Neural-network predictions

When CdMn2Te3 (Cc) (at 300 K) is calculated with ML-r2SCAN+rVV10, the k$_{L}$ (no isotope scattering) is 4 W/(m K). When orthorhombic ZnF$_{2}$ (Pna2$_{1}$) (at T = 300 K) is calculated with ML-r2SCAN+rVV10, the k$_{L}$ (no isotope scattering) is 2.9 W/(m K). We ran ML-r²SCAN on monoclinic NaGd$_{2}$O$_{2}$(AsO$_{4}$) (P2/c) (temperature: 300) and found that its isotopically pure average lattice thermal conductivity at 300 K (r2SCAN, BTE) is 2.9 W/(m K). We ran ML-r²SCAN on rhombohedral KY(SO$_{4}$)$_{2}$ (R-3) (at T = 300 K) and found that its k$_{L}$ (no isotope scattering) is 1.1 W/(m K). We ran ML-r²SCAN on rhombohedral Ba$_{4}$TiO$_{6}$ (R-3c) (at T = 300 K) and found that its k$_{L}$ (no isotope scattering) is 2.1 W/(m K). When triclinic K$_{4}$Mn$_{2}$Te$_{2}$Se$_{4}$S$_{3}$ (P-1) (at T = 300 K) is calculated with ML-r2SCAN+rVV10, the k$_{L}$ (no isotope scattering) is 0.6 W/(m K). When Sr3ZnSe4 (P-43m) is calculated with ML-r²SCAN, the isotopically pure average lattice thermal conductivity at 300 K (r2SCAN, BTE) is 2.0 W/(m K). We ran ML-r²SCAN on monoclinic C$_{6}$H$_{15}$N$_{3}$O$_{7}$ (P2$_{1}$) and found that its isotopically pure average lattice thermal conductivity at 300 K (r2SCAN, BTE) is 1.4 W/(m K). We ran ML-r2SCAN+rVV10 on monoclinic LiY$_{2}$AgTe$_{4}$ (P2$_{1}$) (at T = 300 K) and found that its k$_{L}$ (no isotope scattering) is 1.1 W/(m K). When triclinic BaCu$_{5}$Te$_{3}$S$_{21}$O$_{6}$ (P-1) (at T = 300 K) is calculated with ML-r2SCAN+rVV10, the k$_{L}$ (no isotope scattering) is 0.9 W/(m K). When CaAu2Se4 (Cccm) (at 300 K) is calculated with ML-r²SCAN, the k$_{L}$ (no isotope scattering) is 2.0 W/(m K). We ran ML-r2SCAN+rVV10 on tetragonal Sc$_{2}$InGaS$_{6}$ (P-4m2) (at T = 300 K) and found that its k$_{L}$ (no isotope scattering) is 6 W/(m K). We ran ML-r2SCAN+rVV10 on monoclinic BaIn$_{2}$As$_{2}$ (P2/m) (at T = 300 K) and found that its k$_{L}$ (no isotope scattering) is 2.9 W/(m K). When tetragonal Li$_{2}$CdSnP$_{6}$ (I-42d) (at T = 300 K) is calculated with ML-r²SCAN, the k$_{L}$ (no isotope scattering) is 3.1 W/(m K). We ran ML-r²SCAN on monoclinic TlPdF$_{4}$ (C2/c) (at T = 300 K) and found that its k$_{L}$ (no isotope scattering) is 0.9 W/(m K). When monoclinic CsAgZrTe$_{3}$ (P2$_{1}$/m) (at T = 300 K) is calculated with ML-r2SCAN+rVV10, the k$_{L}$ (no isotope scattering) is 0.9 W/(m K). We ran ML-r²SCAN on AgZn2InSe4 (I-42m) and found that its isotopically pure average lattice thermal conductivity at 300 K (r2SCAN, BTE) is 2.7 W/(m K). We ran ML-r²SCAN on cubic CaTe (Fm-3m) (temperature: 300) and found that its isotopically pure average lattice thermal conductivity at 300 K (r2SCAN, BTE) is 12 W/(m K). We ran ML-r2SCAN+rVV10 on Ba₄MnS₃Se₃Sr (Pm, no. 6) (temperature: 300) and found that its isotopically pure average lattice thermal conductivity at 300 K (r2SCAN, BTE) is 2.3 W/(m K). We ran ML-r²SCAN on monoclinic NaAl$_{5}$GaCoS$_{11}$ (P2$_{1}$) (at T = 300 K) and found that its k$_{L}$ (no isotope scattering) is 3.0 W/(m K). When orthorhombic CuAlSeS (Pmm2) (at T = 300 K) is calculated with ML-r2SCAN+rVV10, the k$_{L}$ (no isotope scattering) is 8 W/(m K). We ran ML-r2SCAN+U on orthorhombic Cs$_{2}$KU$_{2}$O$_{7}$ (Cmcm) (at T = 300 K) and found that its k$_{L}$ (no isotope scattering) is 2.5 W/(m K). We ran ML-r2SCAN+rVV10 on monoclinic CrPSe$_{3}$S (C2/m) (at T = 300 K) and found that its k$_{L}$ (no isotope scattering) is 5 W/(m K). We ran ML-r²SCAN on CuTiTeO5 (P212121) (at 300 K) and found that its k$_{L}$ (no isotope scattering) is 2.4 W/(m K). We ran ML-r²SCAN on tetragonal Mg$_{2}$GaSbN$_{4}$ (I-42m) (at T = 300 K) and found that its k$_{L}$ (no isotope scattering) is 70 W/(m K). When triclinic BiSc(FeO$_{3}$)$_{2}$ (P-1) (at T = 300 K) is calculated with ML-r²SCAN, the k$_{L}$ (no isotope scattering) is 3 W/(m K). When tetragonal ZnHfN$_{2}$ (I-42d) (temperature: 300) is calculated with ML-r²SCAN, the isotopically pure average lattice thermal conductivity at 300 K (r2SCAN, BTE) is 24 W/(m K). We ran ML-r²SCAN on tetragonal MgB$_{2}$O$_{4}$ (I4$_{1}$/acd) (temperature: 300) and found that its isotopically pure average lattice thermal conductivity at 300 K (r2SCAN, BTE) is 7 W/(m K). When rhombohedral GaAlF$_{6}$ (R-3) (at T = 300 K) is calculated with ML-r²SCAN, the k$_{L}$ (no isotope scattering) is 12 W/(m K). When orthorhombic BaHfSeS$_{2}$ (P2$_{1}$2$_{1}$2$_{1}$) (at T = 300 K) is calculated with ML-r2SCAN+rVV10, the k$_{L}$ (no isotope scattering) is 1.3 W/(m K). When monoclinic C$_{14}$H$_{17}$NO$_{3}$ (Cc) is calculated with ML-r²SCAN, the isotopically pure average lattice thermal conductivity at 300 K (r2SCAN, BTE) is 1.2 W/(m K). We ran ML-r2SCAN+U on hexagonal TlNiF$_{3}$ (P6$_{3}$/mmc) (at T = 300 K) and found that its k$_{L}$ (no isotope scattering) is 1.7 W/(m K).